Estimates, from a fitted model

For each compound: ML-estimated Poisson's ratio σ; ML-estimated thermal conductivity k [W/(cm K)]; ML-estimated enthalpy of formation from the elements [eV/atom]; ML-estimated linear thermal expansion coefficient [10⁻⁶/K]
Li3ZnCl5 (lithium zinc chloride) = 0.28, 0.0124, -1.92, 34.8
In(FeO)2 = 0.32, 0.0488, -1.14, 14.7
Ti2AlC0.16N0.84 = 0.20, 0.270, -1.14, 8.6
Al0.8C0.1264Co6.1936W0.88 = 0.29, 0.175, -0.10, 10.8
Hf4NbPC4 = 0.21, 0.195, -1.08, 7.8
intermetallic ZrAlIr2 = 0.31, 0.315, -0.97, 8.2
AuCP4H4 (P-1) = 0.29, 0.0232, 0.04, 22.1
intermetallic Cu2Ni2Pd = 0.33, 1.08, -0.06, 14.3
TiB1.576Cd0.394 = 0.18, 0.434, -0.84, 8.2
Mn5Si0.69B2P0.31 = 0.20, 0.090, -0.41, 11.9
Ca0.9Sr0.1Co0.369Ni1.571As2 = 0.28, 0.157, -0.68, 16.8
Nd2SrMg2O7 (neodymium strontium magnesium oxide) = 0.24, 0.0257, -3.30, 11.6
ZnTa3C (zinc tantalum carbide) = 0.27, 0.210, -0.45, 7.0
AlSc2C = 0.22, 0.249, -0.69, 9.9
Co5B6 (cobalt boride) (Cmmm) = 0.28, 0.275, -0.30, 9.3
BaSm2Cr2O7 (I4/mmm) = 0.26, 0.0256, -3.17, 9.3
Ca4.25Sr0.75As3F = 0.22, 0.0159, -1.78, 16.5
Dy2Se3 (dysprosium selenide) = 0.29, 0.0148, -2.10, 12.1